Estimates, from a fitted model

ML-estimated formation enthalpy [Ho6WS12] = -2.0 eV atom⁻¹
ML-estimated formation enthalpy [Nb₁₂O₃₃W] = -2.8 eV atom⁻¹
ML-estimated formation enthalpy [MgAl₂Cu₀.₄Pd₀.₆] = -0.45 eV atom⁻¹
ML-estimated formation enthalpy [Er₂Ru₂S₇] = -1.3 eV atom⁻¹